Compound, Symmetry, Case, Theory, Solution enthalpy referenced to the pure solute element [eV]
W, -, dilute Hf dopant, ML-r2SCAN, -0.17
Rh, Fm-3m, dilute Sc solute, ML-r2SCAN, -2.36